Values estimated by a neural network for materials that may not exist:

ML-DFT (r2SCAN) predicts that a neutral Ag vacancy in SrAg3Ge (space group P4/nmm) (Ag-rich) has a defect formation energy of 0.5 eV.